{"formula": "In2WO6", "sg": "P42/mnm", "xc": "ML-r²SCAN shifted to the HSE06 gap", "c-axis refractive index at 589 nm": 2.32}